ML-r2SCAN gives Zr2Ta3Rh2W9 (space group No. 164) an electron-phonon resistivity at 300 K of 27.5 μΩ cm.
ML-PBEsol gives EuSc2Ge2 (space group No. 139) an electron-phonon resistivity at 300 K of 62 μΩ cm.